Calculated results with some random noise added

[approximate HSE06 hybrid DFT] sapphire (aluminum oxide), V_Al-H_i associate (remark: v_Al can rearrange into a lower defect): binding energy (positive if they attract) (v_Al(-1) + H_i(+1) → v_Al–H_i(0)) = 2.77 eV